formula, symmetry, system, method, remark, result
amorphous Bi49Al20Zr16Si15 oxynitride with 44% N, -, -, ML-r²SCAN+rVV10, a learned potential made the glass, mass density (ρ) 6.41 g/cm3
Mg15PbTe16, "I-43m, cubic", H interstitial (H_i), "an ML model of the study of a defect (r²SCAN, against HSE06's band edges)", further charges may be stable, mid-gap defect formation energy in the most favourable chemical-potential limit 1.39 eV
Sr (001)–MgTiO3 (10−14) (ilmenite structure) interface, -, -, ML-r²SCAN+rVV10 with HSE06 band edges, -, n-type SBH 0.55 eV
LaPaS4, "C2/m, monoclinic", -, ML-r²SCAN+rVV10, -, ΔHf -2.07 eV per atom